| compound | space group | theory | phonon band center [cm⁻¹] |
|---|---|---|---|
| Bi2BeO6 | P21 | ML-r2SCAN | 384 |